Output of a DFT surrogate for real and hypothetical materials (not simulated directly).

When a neutral S vacancy in Sc2MgS4 [Cmmm] (S-rich) is calculated with ML-r²SCAN, the formation energy E_f is 4.1 eV.